# Neural-network predictions

crystal  space group  method  reflectance (λ = 550 nm) [%]
In2TiY2  P4/mbm  ML-r2SCAN meta-GGA  42
PdZn5  Immm  ML-r2SCAN meta-GGA  67
Zn2Ru3Mn2  C2/m  ML-r2SCAN meta-GGA  60
AlIr5In2B2  P4/mbm  ML-r2SCAN meta-GGA  46
Pd4Ir2Fe3Al3  P4/mmm  ML-r2SCAN meta-GGA  54
RhPd2Sn2AlLa2Ba  C2  ML-r2SCAN meta-GGA  47
Zn2Ga4Ba3  C2/m  ML-r2SCAN meta-GGA  41
TaTeSe2  P2/m  ML-r²SCAN+rVV10  42
Al3GaCu4La2  P-4m2  ML-r2SCAN meta-GGA  54
PdLa2Sr  R-3m  ML-r2SCAN meta-GGA  58
SnPtDy  P-62m  ML-r2SCAN meta-GGA  50
InSnBa  P6_3/mmc  ML-r2SCAN meta-GGA  48